ML-r²SCAN+U gives CoMnV4O12 [P1, #1] (remark: without LO-TO splitting) a highest optical phonon frequency at Γ of 969 cm-1.
ML-r²SCAN with HSE06 band edges gives substitutional Pt on the Np site (Pt_Np) in LaAc2NpO8 [P2/m, #10] (remark: further charges may be stable) a trap level Et − Ev (0/−) of 1.16 eV.
ML-DFT-r2SCAN predicts that YH2 on top of InAs(110) has an interface energy of -0.29 J/m^2.
ML-DFT-HSE06 gives Be2Bi3Ir [P2_1/c, #14] an estimated bandgap energy of 0.00 eV.
ML-DFT-r2SCAN predicts that U2Al7Si [P2, #3] has an enthalpy of formation of -0.22 eV/atom.
ML-DFT-r2SCAN predicts that Ba3Ca2O3S4 [P6_3, #173] has an orientation-averaged linear expansion coefficient α(300 K) of 14.5 ×10⁻⁶ K⁻¹.
ML-DFT-r2SCAN predicts that a (1 0 1) slab of Sr2CdMoO6 [I4/m, #87] (from the bulk band edges) has an ionisation energy of 4.70 eV.
ML-DFT-PBEsol gives NaCa3Si8 [R-3m, #166] a bulk modulus of 60 GPa.
ML-r²SCAN+rVV10 gives GaTe3Se2 [P-3m1, #164] an enthalpy of formation of -0.14 eV/atom.
ML-DFT-r2SCAN gives Li2IrCuH6 [P-3m1, #164] (temperature: 300) a mean κ_lat at 300 K with no phonon–isotope scattering (r2SCAN phonon BTE) of 2.98 W/(m K).
ML-DFT-PBEsol predicts that Hf2ZrTaSb2 [Immm, #71] has an elastic shear modulus of 45.8 GPa.
ML-HSE06+SOC gives In0.5625Al0.4375As0.875Sb0.125/In0.125Al0.875Sb on GaSb(001) (remark: this method failed a lab check) a conduction band discontinuity ΔEc (positive if higher in In0.125Al0.875Sb) of 0.88 eV.
ML-PBEsol+SOC gives CrMn6SnN2 [P4/mmm] a bulk resistivity at room temperature of 53 μΩ-cm.
ML-r²SCAN+U predicts that CaUF6 [P31m, #157] has an estimated bandgap energy of 1.87 eV.
ML-DFT-r2SCAN predicts that Sc3Mg3In2 [Pmmm] has an enthalpy of formation of -0.30 eV/atom.
ML-HSE06+SOC gives the InxAl1−xN (x = 0.0625)/InxAl1−xN (x = 0.3125) heterojunction, coherently strained to (0001)-oriented In0.1875Ga0.8125N (remark: this method failed a lab check) a conduction band discontinuity ΔEc (positive if higher in In0.3125Al0.6875N) of -1.05 eV.